Estimates from a network trained on simulations.

compound  symmetry  case  method  remark  result
RbHoO2 (rubidium holmium oxide)  P2_1/c, No. 14  temp. 300 K  ML-r2SCAN meta-GGA  -  isotopically pure lattice thermal conductivity 3.3 W/(m K)
Mn3VTe4 (manganese vanadium telluride)  P-43m, No. 215  vacancy on the Mn sublattice (v(Mn))  ML-r2SCAN+rVV10 with HSE06 band edges  further charges may be stable  transition level above valence band (0/-1) 0.53 eV
ordered Hf0.875Zr0.125O2  P-1, No. 2  C-on-O substitution (C(O))  ML-r2SCAN with HSE06 band edges  further charges may be stable  transition level above valence band (+1/0) 2.73 eV
DyHoAsAlO6(1-12) surface  P-1, No. 2  -  ML-r2SCAN meta-GGA  4f levels left out  ionization energy 5.80 eV